A fitted model's guesses for known or invented materials (not simulated directly):

When Ca2GaTaTe6 (space group #166) is calculated with ML-HSE06, the predicted band gap is 0.0 eV.
We ran ML-DD-r2SCANH with spin-orbit coupling on K7NaPb4Cl16 (space group Cm) and found that its predicted band gap is 5.1 eV.
We ran ML-HSE06 on Sr4Ta9Ti3Pt2O29 (space group Cmcm) and found that its predicted band gap is 0.1 eV.
When ZnInSbTe (space group #13) is calculated with ML-GW (G0W0@HSE06), the predicted band gap is 1.2 eV.
We ran ML-HSE06 on Sn2Ga4SiO10 (space group #43) and found that its predicted band gap is 4.2 eV.
We ran ML-HSE06 on C10H10Cl2O6 (space group #9) and found that its predicted band gap is 4.7 eV.
When Mn5Fe5Te8Se12 (space group P-1) is calculated with ML-HSE06, the predicted band gap is 0.0 eV.
When MgMn2AuN (space group #123) is calculated with ML-HSE06, the predicted band gap is 0.0 eV.